Machine-learning estimates, not calculations

Task: estimate the ML-r²SCAN+rVV10 result for Fm-3m Pt(111) on Pnma SrZnO2(100) (remark: this method failed a lab check: work of separation).
Answer: interface separation energy 1.24 J m-2